Surrogate-model predictions

At the surrogate r2SCAN level, Ni_i, q = +2 in ZnS (zinc-blende) shows a migration barrier of 0.73 eV.

At the surrogate HSE06 level, a nearest-neighbor pair of substitutional N on the O sublattice and a Lu_Al substitution in theta-Al2O3 (C2/m) shows a binding energy with the Fermi level at mid-gap of -0.14 eV.

According to ML-predicted r2SCAN, N migration by the vacancy mechanism in SiC (P63mc) (4H, on C's site, paired with a vacancy of C, charge -2) has a migration barrier of 3.73 eV.

At the surrogate HSE06 level, substitutional Si on the Zn sublattice beside Na on the Zn site in InGaZnO4 (P2/m) (an ordered alloy) shows an energy released by the reaction Na_Zn(-1) + Si_Zn(+2) → Na_Zn–Si_Zn(+1) of 0.9 eV.

According to ML-HSE06, Sc on B's site next to Si on N's site in bulk hexagonal BN (remark: shallow levels aren't counted) has a ε(+3/+2) − E_V of 0.98 eV.

According to ML-estimated HSE06, a complex of H at an interstitial site and the Li interstitial at nearest-neighbour separation in monoclinic HfO2 (P21/c) has a complex binding energy, H_i(-1) + Li_i(-1) → H_i–Li_i(-2) of 0.06 eV.

According to ML-estimated r2SCAN, Nb_Zn bound to a nearest-neighbour Zn vacancy [0] in ZnSe (F-43m) (zinc-blende) has a long-range migration barrier of 1.69 eV.

At the ML-estimated r2SCAN level, Y_i [+3] in monoclinic ZrO2 shows a diffusion barrier of 2.05 eV.

According to surrogate HSE06, the Ag_Zr-N_O pair in HfZrO4 (Pc) (an ordered alloy) has a binding energy for E_F pinned at the host's own trapped hole's level of 2.09 eV.

According to surrogate HSE06, K at an interstitial site next to one Sb atom in place of a host Ga atom in monoclinic Ga2O3 has a complex binding energy with E_F at mid-gap of -0.71 eV.

At the surrogate HSE06 level, the B_Si-Pd_Si complex in silicon shows an energy released by the reaction B_Si(-1) + Pd_Si(+1) → B_Si–Pd_Si(0) of 0.45 eV.

According to estimated HSE06, a complex of substitutional F on the As sublattice and an extra, interstitial Co atom in ZB GaAs has a E_B (neutral) of 0.79 eV.

At the ML-predicted HSE06 level, C at an O site next to N in place of one O atom in quartz-type GeO2 (remark: shallow levels aren't counted) shows a 0/-1 level relative to the VBM of 4.31 eV.

At the ML-estimated HSE06 level, Mg occupying one Ga site adjacent to the Cr_i defect in wurtzite GaN (remark: shallow levels aren't counted) shows a location of ε(+1/0) above the valence band edge of 2.25 eV.

At the estimated HSE06 level, zinc on the gallium site beside boron substituting for indium in CuAu-I ordered InGaAs2 (P-4m2) (an ordered alloy) shows a fixed-charge binding energy for B_In(0) + Zn_Ga(-1) → B_In–Zn_Ga(-1) of 0.04 eV.

According to surrogate HSE06, one Sn atom in place of a host C atom as a nearest neighbour of Ga substituting for C in cubic diamond (C) (remark: shallow levels aren't counted) has a +1/0 level, VBM-referenced of 3.11 eV.

At the ML-HSE06 level, a complex of a single Co interstitial and one O atom in an interstitial position at nearest-neighbour separation in zinc-blende InP shows a charge-neutral pair binding energy of 0.31 eV.

According to estimated HSE06, a H atom at an interstitial site beside an extra, interstitial C atom in wurtzite AlN (P63mc) has a pair binding energy (C_i(-2) + H_i(-1) → C_i–H_i(-3)) of -0.32 eV.

At the ML-HSE06 level, a complex of As on the Te site and a Br_Te substitution in sphalerite-type CdTe shows an equilibrium binding energy at mid-gap of 0.38 eV.